Surrogate-model predictions

* hexagonal NbN (10-10)/Ca$_{2}$AsI (10-14): ML-r2SCAN+rVV10 (remark: this method failed a lab check: work of separation) work of separation (WoS) 0.92 J/m^2
* CoSn (0001)/In (101): ML-r2SCAN+rVV10 work of separation (WoS) 2.36 J/m^2